Properties predicted by machine learning (not first-principles results).

ML-r²SCAN+rVV10 gives C10H10Cl4O6Zn (space group P21/c) an effective mass (holes) of 8 m0. ML-r2SCAN meta-GGA gives Ag2SnGaS4 (space group I-4) a bulk modulus B of 56 GPa. ML-r2SCAN meta-GGA predicts that YAg on O-terminated diamond(110) has an areal energy density of the interface of -4.0 J m-2. ML-r²SCAN and r²SCAN+rVV10 gives MoOBr4 (space group I4, no. 79) a static relative permittivity of 9. ML-r2SCAN meta-GGA predicts that amorphous Si0.54Ta0.24Sr0.22O1.9 (remark: a learned potential made the glass) has an energy of formation of -3.0 eV/atom. ML-HSE06 hybrid DFT gives Ca3PdBi2 (space group Pnma, no. 62) a predicted bandgap of 0.2 eV. ML-HSEsol gives SrZnFeMoO4 (space group R-3m, no. 166) a predicted bandgap of 1.4 eV. ML-r²SCAN with HSE06 band edges gives TaIr3/AlN(0001) (remark: this method failed a lab check) an n-SBH of 3.3 eV. ML-HSE06 hybrid DFT gives HfCaPdSn (space group F-43m, no. 216) a predicted bandgap of 0.0 eV. ML-r²SCAN with HSE06 band edges gives an arsenic antisite on the silver site in MoAgAsS (space group R3m, no. 160) (at the allowed chemical potentials that minimize its formation energy) (remark: further charges may be stable) a defect formation energy at mid-gap of 1.7 eV. ML-r2SCAN meta-GGA predicts that Hf2Nb2AsPt9Rh (space group R-3m) has a G of 97 GPa. ML-r2SCAN meta-GGA gives CaAs2O3(TeO3) (space group R3, no. 146) an effective mass (holes) of 1.7 m0.